1. InGa3As4 (P-43m), Fe on Ga's site: ML-HSE06 (remark: further charges may be stable) transition level above valence band (0/-1) 0.33 eV
2. TlCoRhO4 (P21/m), (10-2) surface: ML-r²SCAN work function 4.67 eV